These calculated values have been blurred a little, so none is exact

| Formula | System | Theory | Remark | Result |
|---|---|---|---|---|
| hafnon, HfSiO4 | complex of Si at a Hf site and a Hf vacancy | approximate HSE06 | - | 0/-1 thermodynamic level (from VBM) 1.41 eV |
| monoclinic HfO2 | nearest-neighbor pair of Ti replacing a Hf atom and Lu in place of one Hf atom | approximate HSE06 | - | -2/-3 level relative to the VBM 5.07 eV |
| β-Ga2O3 | Al_Ga-Li_Ga pair | approximate HSE06 | - | +1/0 thermodynamic level (from VBM) 1.07 eV |
| A-La2O3 | F on O's site next to a vacancy of La | approximate HSE06 | the host may rearrange around F_O–v_La(+1); the host may rearrange around F_O–v_La(0); F_O–v_La can rearrange into a lower defect | energy of the +1/0 transition above the valence band top 1.03 eV |
| m-ZrO2 | nearest-neighbour configuration of a single H interstitial and the Zr vacancy | approximate HSE06 | the host may rearrange around v_Zr–H_i(+1); the host may rearrange around v_Zr–H_i(0) | ε(+1/0) − E_V 1.92 eV |
| B3 AlAs | Be on Al's site next to C on As's site | approximate HSE06 | - | ε(-1/-2) referenced to the valence band edge 0.65 eV |
| diamond | Mg on the C sublattice in the first coordination shell of a single O atom replacing C | approximate HSE06 | - | (+2/+1) level measured from the valence band maximum 0.16 eV |
| wurtzite GaN | C_Ga-F_i pair | approximate HSE06 | C_Ga–F_i can rearrange into a lower defect | transition level above valence band (+1/0) 1.35 eV |